A fitted model's guesses for real and hypothetical materials.

Calculations on Ba4BiInO8 (Cmmm) with ML-DFT-HSE06 yield an estimated bandgap energy of 2.8 eV.

With ML-DFT-HSE06, we obtain for ScAlNiMo6S18 (P21/c) an estimated bandgap energy of 1.2 eV.

Calculations on SeSiTe3 (P-31m) with ML-DFT-HSE06 yield an estimated bandgap energy of 0.7 eV.

Calculations on Y3Ho4ScS12 (Pca21) with ML-GW (G0W0 from HSE06) (remark: 4f levels left out) yield an estimated bandgap energy of 2.8 eV.

With ML-DFT-HSE06, we obtain for Sr3Si2C2 (Cmcm) an estimated bandgap energy of 0.0 eV.

Calculations on BaGa6V4O20 (P-1) with ML-DFT-HSE06 yield an estimated bandgap energy of 4.9 eV.

Calculations on Ag2Zn2TeO6 (P-1) with ML-DFT-HSE06 yield an estimated bandgap energy of 2.1 eV.

Calculations on Al13Cu6As3O33 (I-4) with ML-DD-r2SCANH yield an estimated bandgap energy of 4.7 eV.

Calculations on CaU2Ni3Te6O25 (C2) with ML-DFT-HSE06 yield an estimated bandgap energy of 2.8 eV.

With ML-GW (G0W0 from r2SCAN), we obtain for Zr2PdRuF16 (P-1) an estimated bandgap energy of 3.3 eV.

With ML-DFT-HSE06, we obtain for ordered HgTe0.75Se0.25 (I-42m) an estimated bandgap energy of 0.0 eV.

Calculations on Ca2SnGeTe4 (Pm) with ML-DFT-HSE06 yield an estimated bandgap energy of 0.9 eV.

With ML-G0W0 with spin-orbit coupling, we obtain for Ca6In2Se6S5 (P3m1) an estimated bandgap energy of 1.8 eV.

Calculations on Rb3NiO2 (P42/mnm) with ML-DFT-HSE06 yield an estimated bandgap energy of 2.6 eV.

With ML-DFT-HSE06, we obtain for InV2Se4S2 (P3m1) an estimated bandgap energy of 0.1 eV.

With ML-DFT-HSE06, we obtain for TmAgMo2O8 (P2/c) (remark: 4f levels left out) an estimated bandgap energy of 3.1 eV.

With ML-DFT-HSE06, we obtain for SrCu2Te2 (P-3m1) an estimated bandgap energy of 1.7 eV.

With ML-DFT-HSE06, we obtain for CsSn3O(PO4)(P2O7)2 (Cm) an estimated bandgap energy of 5.5 eV.

With ML-DFT-HSE06, we obtain for ordered Y3Te0.75Se2.25N (P21/c) an estimated bandgap energy of 1.7 eV.

With ML-DD-RSH-CAM with spin-orbit coupling, we obtain for Li8Ca7ZnAs8 (C2/c) an estimated bandgap energy of 1.8 eV.

Calculations on Ca5TiTe9 (P-1) with ML-DFT-HSE06 yield an estimated bandgap energy of 0.8 eV.

Calculations on Al9Ga2Sn3Au19 (C2/m) with ML-DFT-HSE06 yield an estimated bandgap energy of 0.0 eV.

Calculations on La2NiIrO6 (P-1) with ML-DFT-HSE06 yield an estimated bandgap energy of 1.5 eV.

With ML-DFT-HSE06, we obtain for AgMg2Nb2O8 (P-1) an estimated bandgap energy of 2.1 eV.

With ML-DFT-HSE06, we obtain for Cu2B2O5 (P-1) an estimated bandgap energy of 3.9 eV.

Calculations on K2LiMg4V8Pb4O29 (P21/c) with ML-DFT-HSE06 yield an estimated bandgap energy of 2.5 eV.

Calculations on Li2OsF6 (P-3m1) with ML-DFT-HSE06 yield an estimated bandgap energy of 2.3 eV.

Calculations on Na6Mg6Ta3Cu2Bi3O22 (P-1) with ML-DFT-HSE06 yield an estimated bandgap energy of 2.8 eV.

Calculations on As2WO2Te4 (Cm) with ML-DFT-HSE06 yield an estimated bandgap energy of 0.5 eV.

With ML-DFT-HSE06, we obtain for RbErHgCl6 (P312) (remark: 4f levels left out) an estimated bandgap energy of 4.3 eV.

With ML-DFT-HSE06, we obtain for CaBiMnMoO6 (Pc) an estimated bandgap energy of 1.8 eV.

With ML-DFT-HSE06, we obtain for Mg4SiTe4Se2 (I-42m) an estimated bandgap energy of 2.4 eV.